Predictions of a model fitted to DFT for real and hypothetical materials

monoclinic LiLaYTaO₆ (021) [Pc] was studied in ML-r2SCAN, where its E_vac − E_VBM equals 5.8 eV.